Cd<sub>4</sub>TeSe<sub>3</sub> [P-43m, No. 215] by ML-r²SCAN => hole mass 0.71 m_e
Ba<sub>3</sub>In<sub>2</sub>P<sub>4</sub> [Pnma, No. 62] by ML-r²SCAN+rVV10 => hole mass 0.72 m_e
Mo4H6KN3O5 [Pnma] by ML-r²SCAN+rVV10 => hole mass 1.88 m_e
ZnHo<sub>2</sub>FeO<sub>5</sub> [Pnma, No. 62] by ML-r²SCAN => hole mass 20.6 m_e
Li<sub>7</sub>NbO<sub>6</sub> [Pm, No. 6] by ML-r²SCAN+rVV10 => hole mass 2.71 m_e
Na<sub>3</sub>FeCl<sub>6</sub> [P2<sub>1</sub>/c, No. 14] by ML-r²SCAN+U => hole mass 6.8 m_e
Pb<sub>5</sub>Ta<sub>3</sub>O<sub>12</sub>F [Pm, No. 6] by ML-r²SCAN => hole mass 1.63 m_e
Sc<sub>4</sub>Tl<sub>2</sub>Te<sub>15</sub>P<sub>4</sub> [P3<sub>2</sub>21, No. 154] by an ML model of a calculation of effective masses (r²SCAN on HSE06's structure, without spin-orbit coupling) => mean hole mass 0.99 mₑ
Cs2ZnSe2 [Ibam] by ML-r²SCAN+rVV10 => hole mass 2.45 m_e
Li4Sc3NpS8 [R-3m] by ML-r²SCAN => hole mass 3.18 m_e
GaAl<sub>3</sub>Sb<sub>4</sub> [Pmn2<sub>1</sub>, No. 31] by ML-r²SCAN+rVV10 => hole mass 0.38 m_e
MnH₃₄C₂₃N₈O₉ [P-1] by ML-r²SCAN+rVV10 => hole mass 23.9 m_e